Task: estimate the ML-DFT-r2SCAN result for Zr4O5N (P-42m, tetragonal).
Answer: G 114 GPa

Task: estimate the ML-DFT-r2SCAN result for the (310) face of ordered In0.2Ga0.8N (I-4m2, tetragonal).
Answer: surface energy per unit area 1.97 J/m^2

Q: What does ML-r2SCAN+rVV10 give for CdF2(111) on top of Ni3S2(10-11) (remark: this method failed a lab check)?
A: The interfacial work of separation is 0.69 J/m^2.

Task: estimate the ML-r2SCAN+rVV10 with HSE06 band edges result for a Rb2Te(110)/CaO2(001) junction, fit 2.
Answer: valence-band edge of Rb2Te above that of CaO2 1.94 eV

Q: What does ML-DFT-r2SCAN give for an amorphous SiO2/HfO2 stack with an oxide layer whose cations are 75% uranium and 25% beryllium (remark: a learned potential made the glass; this method failed a lab check; the HfO2 is largely crystalline)?
A: The shift in threshold voltage is -0.142 V.

Q: What does ML-DFT-r2SCAN give for a-(Al2O3)0.38(ZrO2)0.45(Nb2O5)0.171 (remark: a learned potential made the glass)?
A: The static dielectric constant ε_0 is 16.1.

Task: estimate the ML-r2SCAN+rVV10 with HSE06 band edges result for Zr on La's site in SrLaAsSe (R3m) (remark: further charges may be stable).
Answer: charge-state transition level (+/0) referenced to the VBM 1.30 eV

Task: estimate the ML-DFT-HSE06 result for K2Ge2O5 (Ccc2, orthorhombic).
Answer: ΔH_f -1.80 eV atom⁻¹